- Ge5Nb3O25P3 in P-1, triclinic, V_O^{×}, O-rich chemical potentials: ML-r²SCAN formation energy 3.62 eV
- Na5O16W4Y in I4_1/a, tetragonal, V_Y^{×}, Y-rich chemical potentials: ML-r²SCAN formation energy 15.37 eV
- Al4Rb2SnTe8 in C2, monoclinic, V_Rb^{×}, Rb-rich chemical potentials: ML-r²SCAN formation energy 3.12 eV
- Lu2Te3S in Cc, neutral Lu vacancy, Lu-rich: ML-r2SCAN+rVV10 formation energy 5.89 eV